Predictions of a model fitted to DFT for known or invented materials (not first-principles results).

compound & theory & remark & n-type SBH [eV] \\
\hline
Imma BaAg2(011) on Fm-3m LiCl(100) & ML-r2SCAN+rVV10 with HSE06 band edges & this method failed a lab check & 2.5 \\
IrO$_2$(101) [P4$_2$/mnm]/ZnTe(100) [F$\bar{4}$3m] & ML-r2SCAN+rVV10 with HSE06 band edges & this method failed a lab check & 1.6 \\
AuSn(10$\bar{1}$0) [P6$_3$/mmc]/ZnSiO$_3$(100) [C2/c] & ML-r2SCAN+rVV10 with HSE06 band edges & this method failed a lab check & 2.1 \\
Ta$_2$Ni(110) [I4/mcm]/Ag$_2$O(100) [Pn$\bar{3}$m] & ML-r2SCAN+rVV10 with HSE06 band edges & this method failed a lab check & -0.1 \\